According to ML-r2SCAN+rVV10, the (11-23) surface of Bi3As4S12 (space group R3m, rhombohedral) has a surface formation energy of 0.30 J m⁻².
According to ML-r2SCAN, Al5Ru4Co (space group P4/mmm, tetragonal) has a plasma frequency ωp of 5.88 eV.